Neural-network predictions for real and hypothetical materials (not simulated directly):

Crystal & Symmetry & System & Theory & Remark & Result \\
\hline
NaZr3SbMoN8 & Cmc21 & - & ML-r2SCAN meta-GGA & - & static dielectric constant 21 \\
NaBF$_4$ & P3$_1$ & - & ML-r2SCAN meta-GGA & - & electron effective mass 0.7 m_e \\
MgSc$_{12}$Ni$_4$Au & P2/m & - & ML-r2SCAN meta-GGA & - & plasma frequency 1.6 eV \\
(112) YSb$_3$ surface & I4/mmm & - & ML-r2SCAN meta-GGA & - & surface energy 0.4 J/m2 \\
K$_5$Fe$_2$P$_7$O$_{12}$ & P2 & - & ML-r2SCAN+rVV10 and PBEsol+U & - & static dielectric constant 7 \\
strontium yttrium oxide (101) (Pnma) covered by Ni$_2$In$_3$(01-11) (P-3m1), fit 3 & - & - & ML-r2SCAN+rVV10 & this method failed a lab check & work of separation 1.0 J/m² \\
Y$_3$GaO$_6$ & Cmc2$_1$ & Si-for-Ga substitution, under the most favorable growth conditions for the defect & ML-r2SCAN with HSE06 band edges & further charges may be stable & formation energy with Fermi level in mid gap -0.6 eV \\
junction between germanium and AlAsP (43.75% P), strained to InP (001) & - & - & ML-HSE06 + SOC & this method failed a lab check & electron barrier from the first layer into the second 0.1 eV \\